Surrogate-model predictions

monoclinic ordered Hf₀.₅Zr₀.₅O₂ (space group Pc), lanthanum-vacancy pair (La_{Hf}–Va_{Hf}), an ordered alloy by ML-HSE06 hybrid DFT (remark: shallow levels aren't counted) -> double acceptor level (−1/−2) above Ev 1.89 eV
beta-Ga₂O₃ (space group C2/m), tin-gallium pair (Sn_{Ga}–Gaᵢ) by ML-HSE06 hybrid DFT -> binding energy of the complex (energy released on pairing) for Sn_{Ga}⁺¹ + Gaᵢ⁺¹ + 2 e⁻ -> (Sn_{Ga}-Gaᵢ)⁰ -0.23 eV
alpha-quartz SiO₂, hydrogen-potassium pair (Hᵢ–Kᵢ) by surrogate HSE06 hybrid DFT (remark: shallow levels aren't counted) -> transition level (0/−2) above Ev 7.69 eV
monoclinic ZrO2 (space group P21/c), Ga on Zr's site next to W on Zr's site by ML-HSE06 hybrid DFT -> binding energy of the complex (energy released on pairing) for Ga_{Zr}⁻¹ + W_{Zr}⁰ -> (Ga_{Zr}-W_{Zr})⁻¹ 0.15 eV
zinc-blende ZnTe, Wᵢ migration, charge state +1 by estimated HSE06 hybrid DFT -> migration barrier 1.18 eV
rock-salt MgO, aluminum-titanium pair (Al_{Mg}–Ti_{Mg}) by ML-predicted HSE06 hybrid DFT -> binding energy of the complex (energy released on pairing) for Al_{Mg}⁺¹ + Ti_{Mg}⁺¹ -> (Al_{Mg}-Ti_{Mg})⁺² -0.38 eV
bulk 2H-MoS₂, Ruᵢ migration, charge state +2 by ML-estimated r2SCAN meta-GGA -> migration barrier 1.3 eV
monoclinic HfO2 (space group P21/c), Mg on Hf's site next to Na on Hf's site by ML-estimated HSE06 hybrid DFT -> binding energy of the complex (energy released on pairing) for EF at midgap -1.1 eV
zircon (ZrSiO₄), indium-lanthanum pair (In_{Si}–La_{Zr}) by ML-estimated HSE06 hybrid DFT -> binding energy of the complex (energy released on pairing) for neutral defects 0.25 eV
hexagonal GeO₂, nickel-tungsten pair (Ni_{Ge}–W_{Ge}) by ML-HSE06 hybrid DFT -> binding energy of the complex (energy released on pairing) for EF at midgap 2.44 eV
β-Si₃N₄, boron-sulfur pair (B_{Si}–S_{N}) by estimated HSE06 hybrid DFT (remark: shallow levels aren't counted) -> donor level (+1/0) above Ev 0.13 eV
α-GaN, selenium-titanium pair (Se_{N}–Ti_{Ga}) by ML-predicted HSE06 hybrid DFT (remark: shallow levels aren't counted) -> double donor level (+2/+1) above Ev 2.06 eV
wurtzite AlN (space group P63mc), Ag on Al's site next to S on N's site by estimated HSE06 hybrid DFT -> binding energy of the complex (energy released on pairing) for Ag_{Al}⁻¹ + S_{N}⁺¹ -> (Ag_{Al}-S_{N})⁰ 1.17 eV
4H-SiC (space group P6₃mc), fluorine-silicon pair (F_{C}–Siᵢ) by estimated HSE06 hybrid DFT -> binding energy of the complex (energy released on pairing) for F_{C}⁺¹ + Siᵢ⁰ -> (F_{C}-Siᵢ)⁺¹ 4.01 eV
cubic In₂O₃, gallium-tellurium pair (Ga_{In}–Te_{O}) by ML-HSE06 hybrid DFT -> binding energy of the complex (energy released on pairing) for Ga_{In}⁰ + Te_{O}⁰ -> (Ga_{In}-Te_{O})⁰ 0.71 eV
diamond-cubic Ge (space group Fd-3m), C on Ge's site next to Te on Ge's site by ML-HSE06 hybrid DFT -> binding energy of the complex (energy released on pairing) for EF at the VBM -0.21 eV
tetragonal SrTiO₃, silicon-silicon pair (Si_{Sr}–Si_{Sr}) by ML-predicted HSE06 hybrid DFT (remark: shallow levels aren't counted) -> transition level (+4/+2) above Ev 2.93 eV
bulk 2H-WSe₂, Hfᵢ migration, charge state 0 by surrogate HSE06 hybrid DFT -> migration barrier 1.64 eV
anatase TiO2 (space group I41/amd), Se on O's site next to Y on Ti's site by surrogate HSE06 hybrid DFT (remark: shallow levels aren't counted) -> transition level (+3/+1) below Ec 1.95 eV
wurtzite BeO (space group P63mc), B on Be's site next to Ta on Be's site by estimated HSE06 hybrid DFT -> binding energy of the complex (energy released on pairing) for B_{Be}⁺¹ + Ta_{Be}⁺³ -> (B_{Be}-Ta_{Be})⁺⁴ -1.81 eV
cubic BAs (space group F-43m), P on As's site next to interstitial Fe by ML-predicted HSE06 hybrid DFT -> binding energy of the complex (energy released on pairing) for P_{As}⁰ + Feᵢ⁺¹ -> (P_{As}-Feᵢ)⁺¹ 0.2 eV
θ-Al₂O₃ (space group C2/m), zinc-chromium pair (Zn_{Al}–Crᵢ) by estimated HSE06 hybrid DFT -> binding energy of the complex (energy released on pairing) for neutral defects 4.88 eV
ordered crystalline InGaZnO₄, interstitial vanadium diffusion, charge state +3 by surrogate r2SCAN meta-GGA -> migration barrier 1.18 eV
zinc-blende GaSb, interstitial vanadium diffusion, charge state 0 by ML-HSE06 hybrid DFT -> migration barrier 0.85 eV